Ho4InIr in Pnnm, no. 58 by ML-DFT-r2SCAN => plasma frequency 1.90 eV
single-layer ZrNCl supported on Cu3Au(111) by ML-r2SCAN+rVV10 => unrelaxed work of separation 0.35 J/m²